Calculated results with some random noise added

Crystal  Space group  Case  Functional  Remark  Result
zircon-type ZrSiO4  I41/amd  Sn_i migration, q = 0  approximate r²SCAN  -  energy barrier for migration along [0 0 1] 0.04 eV
β-silicon nitride  P63/m  S_i migration, q = 0  approximate HSE  -  energy barrier for migration along [0 0 1] 1.26 eV
rutile tin dioxide  P42/mnm  Ti_i migration, q = +3, unpaired electrons: 1  approximate r²SCAN  At the lowest form or the saddle a carrier is only weakly bound, and spreads over much of the supercell  energy barrier for migration along [0 0 1] 0.12 eV
fluorite-type calcium fluoride  Fm-3m  Br_i migration, q = -1  approximate r²SCAN  -  (1 1 1) in-plane migration barrier 0.05 eV